ML-HSE gives C$_{12}$H$_{14}$O$_{4}$S in P2$_{1}$ an estimated bandgap of 4.80 eV.
ML-HSE predicts that Li2BaGeTeS3 in P-1 has an estimated bandgap of 2.33 eV.
ML-HSE predicts that AuMn3 in Imm2 has an estimated bandgap of 0.00 eV.
ML-HSE gives La$_{5}$Al$_{5}$In$_{2}$N$_{12}$ in R3m an estimated bandgap of 2.35 eV.
ML-HSE gives Mg$_{3}$ZnIn$_{8}$S$_{16}$ in P2/m an estimated bandgap of 1.98 eV.
ML-HSE predicts that Rb$_{2}$PtSe$_{2}$ in Immm has an estimated bandgap of 2.06 eV.
ML-GW (G0W0@r2SCAN) gives TlAmS$_{2}$ in R-3m an estimated bandgap of 0.86 eV.
ML-HSE gives YNi$_{4}$Si in Cmmm an estimated bandgap of 0.00 eV.
ML-HSE gives SrMgSbF in P21 an estimated bandgap of 2.04 eV.
ML-HSE gives Ni$_{2}$IrO$_{5}$ in Pc an estimated bandgap of 0.62 eV.
ML-HSE predicts that Ba4Ni4MoW3S12 in R-3m has an estimated bandgap of 1.04 eV.
ML-HSE gives Ba$_{2}$GaSbAs in P2$_{1}$/m an estimated bandgap of 0.00 eV.
ML-DD-RSH-CAM predicts that InPO$_{4}$ in I4$_{1}$ has an estimated bandgap of 6.98 eV.
ML-HSE gives Cr$_{2}$Al$_{2}$Si$_{3}$ in C2/m an estimated bandgap of 0.00 eV.
ML-HSE06+D3 predicts that BiNaOI$_{2}$ in R3m has an estimated bandgap of 2.48 eV.
ML-DD-RSH-CAM with spin-orbit coupling predicts that In$_{7}$GaAs$_{8}$ in F-43m has an estimated bandgap of 0.35 eV.